## TiHfTc2(2 1 1) surface (Fm-3m)
ML-DFT (r2SCAN) results
E_vac − EF: 3.88 eV

## amorphous Si0.69W0.31O2.31
ML-r2SCAN+rVV10 results
remark: a learned potential made the glass
Young's modulus E: 48.6 GPa